These calculated values have been blurred a little, so none is exact

When Hf on La's site next to a vacancy of La in hexagonal La2O3 [P-3m1] is calculated with approximate HSE06 (remark: Hf_La–v_La(-4) may not be converged), the binding energy for Hf_La′ + V_La′′′ ⇌ (Hf_La–V_La)′′′′ (> 0 is attractive) is 0.3 eV. When In substituting for Hf next to Sr substituting for Hf in monoclinic HfO2 [P2_1/c] is calculated with approximate HSE06 (remark: the host may rearrange around In_Hf–Sr_Hf(+2); the host may rearrange around Sr_Hf(+2)), the binding energy for In_Hf^{×} + Sr_Hf^{••} ⇌ (In_Hf–Sr_Hf)^{••} (> 0 is attractive) is 0.16 eV. When La substituting for Zr in ordered Hf0.5Zr0.5O2 [Pc] (ordered alloy structure) is calculated with approximate HSE06, the transition level ε(0/−) measured down from the CBM is 4.96 eV. When Be_i migration in θ-Al2O3 (+2 charge state) is calculated with approximate r²SCAN, the migration barrier along [0 1 0] is 0.91 eV. We ran approximate HSE06 on Al on Zr's site next to interstitial H in monoclinic ZrO2 [P21/c] (remark: the host may rearrange around Al_Zr–H_i(+2); the host may rearrange around Al_Zr(+1)) and found that its binding energy for Al_Zr^{•} + H_i^{•} ⇌ (Al_Zr–H_i)^{••} (> 0 is attractive) is 0.03 eV. When Ca_i migration in hexagonal BN (+2 charge state) is calculated with approximate HSE06, the migration barrier in the (0 0 1) plane is 0.52 eV. We ran approximate HSE06 on Al substituting for Zn next to H in an interstitial position in Ga1 In1 O4 Zn1 [P2/m] (ordered alloy structure) (remark: at or just beyond a band edge in HSE06) and found that its transition level ε(2+/0) measured from the VBM is 2.65 eV. When Co_i migration in bulk 2H-WS2 (+1 charge state, unpaired electrons: 2) is calculated with approximate HSE06, the migration barrier in the (0 0 1) plane is 0.27 eV. We ran approximate r²SCAN on diffusion of C-site Ge via C vacancies in diamond-cubic C (-2 charge state) and found that its barrier to long-range migration in three dimensions is 8.03 eV. When F substituting for C next to the C vacancy in 4H-SiC [P6_3mc] is calculated with approximate HSE06, the transition level ε(+/0) measured from the VBM is 2.27 eV. We ran approximate HSE06 on Mg substituting for Ga next to the Ga vacancy in zinc-blende GaAs (remark: Mg_Ga–v_Ga can rearrange into a lower defect; v_Ga can rearrange into a lower defect) and found that its binding energy for n-type limit, EF = Ec (> 0 is attractive) is -0.41 eV. We ran approximate HSE06 on Sc substituting for Mg next to the Mg vacancy in Mg1 O1 [Fm-3m] and found that its binding energy for Sc_Mg^{•} + V_Mg′′ ⇌ (Sc_Mg–V_Mg)′ (> 0 is attractive) is 0.96 eV. When Ge substituting for Ga next to the N self-interstitial in wurtzite GaN is calculated with approximate HSE06, the binding energy for Ge_Ga^{•} + N_i^{•} ⇌ (Ge_Ga–N_i)^{••} (> 0 is attractive) is -0.66 eV. When Be substituting for Ga next to Fe substituting for Ga in monoclinic Ga2O3 is calculated with approximate HSE06, the binding energy for Be_Ga^{×} + Fe_Ga^{•} ⇌ (Be_Ga–Fe_Ga)^{•} (> 0 is attractive) is 0.31 eV. We ran approximate HSE06 on In substituting for Zn next to the O vacancy in wurtzite ZnO and found that its transition level ε(3+/+) measured from the VBM is 0.4 eV. When Mg substituting for Si next to Mg substituting for Si in quartz (SiO2) [P3_221] is calculated with approximate HSE06 (remark: Mg_Si–Mg_Si can rearrange into a lower defect; the host may rearrange around Mg_Si(+1); a lower state of Mg_Si(+1) may be missing), the binding energy for p-type limit, EF = Ev (> 0 is attractive) is 1.7 eV.